| formula | method | result |
|---|---|---|
| interface of In$_{0.25}$Ga$_{0.75}$As$_{0.125}$P$_{0.875}$ with GaP$_{0.125}$As$_{0.875}$, (001) orientation, at the in-plane lattice constant of AlAs$_{0.875}$P$_{0.125}$ | ML-HSE06+SOC | predicted E$_{g}$(GaAs$_{0.875}$P$_{0.125}$) 1.4 eV |
| interface of InP with Ga$_{0.375}$In$_{0.625}$As, (001) orientation, at the in-plane lattice constant of GaAs | ML-HSE06+SOC | predicted E$_{g}$(In$_{0.625}$Ga$_{0.375}$As) 0.60 eV |
| In0.125Ga0.875As/In0.375Al0.625P on InP(001) | ML-HSE06+SOC | predicted E$_{g}$(In$_{0.375}$Al$_{0.625}$P) 1.7 eV |
| interface of Mg$_{0.6875}$Hg$_{0.3125}$Se with In$_{0.5}$Al$_{0.375}$Ga$_{0.125}$As, (110) orientation, at the in-plane lattice constant of GaAs | ML-HSE06+SOC | predicted E$_{g}$(In$_{0.5}$Al$_{0.375}$Ga$_{0.125}$As) 1.3 eV |
| InAs0.3125P0.6875/In0.3125Al0.6875As on GaSb(110) | ML-HSE06+SOC | predicted E$_{g}$(In$_{0.3125}$Al$_{0.6875}$As) 0.9 eV |
| interface of GaSb$_{0.375}$As$_{0.625}$ with In$_{0.375}$Al$_{0.625}$As$_{0.5625}$Sb$_{0.4375}$, (001) orientation, at the in-plane lattice constant of In$_{0.625}$Al$_{0.375}$As | ML-HSE06+SOC | predicted E$_{g}$(In$_{0.375}$Al$_{0.625}$As$_{0.5625}$Sb$_{0.4375}$) 1.3 eV |
| interface of AlAs with In$_{0.4375}$Al$_{0.5625}$As$_{0.875}$Sb$_{0.125}$, (001) orientation, at the in-plane lattice constant of AlAs | ML-HSE06+SOC | predicted E$_{g}$(In$_{0.4375}$Al$_{0.5625}$As$_{0.875}$Sb$_{0.125}$) 1.3 eV |
| interface of Cd$_{0.75}$Hg$_{0.25}$Te with Hg$_{0.6875}$Cd$_{0.3125}$S$_{0.0625}$Te$_{0.9375}$, (001) orientation, at the in-plane lattice constant of CdTe | ML-HSE06+SOC | predicted E$_{g}$(Hg$_{0.6875}$Cd$_{0.3125}$S$_{0.0625}$Te$_{0.9375}$) 0.13 eV |
| interface of CdTe$_{0.125}$Se$_{0.875}$ with InAs, (001) orientation, at the in-plane lattice constant of GaAs | ML-HSE06+SOC | predicted E$_{g}$(InAs) 0.37 eV |
| Zn0.375Cd0.625Se/GaAs0.5Sb0.5 on InP(001) | ML-HSE06+SOC | predicted E$_{g}$(GaAs$_{0.5}$Sb$_{0.5}$) 0.7 eV |
| interface of GaSb with In$_{0.625}$Al$_{0.1875}$Ga$_{0.1875}$As$_{0.125}$Sb$_{0.875}$, (001) orientation, at the in-plane lattice constant of InAs | ML-HSE06+SOC | predicted E$_{g}$(In$_{0.625}$Al$_{0.1875}$Ga$_{0.1875}$As$_{0.125}$Sb$_{0.875}$) 0.46 eV |
| interface of In$_{0.4375}$Al$_{0.3125}$Ga$_{0.25}$As with InP, (001) orientation, at the in-plane lattice constant of AlAs | ML-HSE06+SOC | predicted E$_{g}$(InP) 1.4 eV |